ML-r2SCAN+rVV10 gives amorphous Cu55B23Al16Na6 oxide (remark: a learned potential made the glass) an elastic modulus of 67 GPa.
ML-r2SCAN+rVV10 gives GaSe monolayer in contact with Ta(110) a work of adhesion W_adh for rigid separation of 4.20 J m-2.